Estimated by a model fitted to DFT

ML-r2SCAN+rVV10 gives PdGa(110) on top of Ti2O(0001) a separation work of 3.92 J m-2.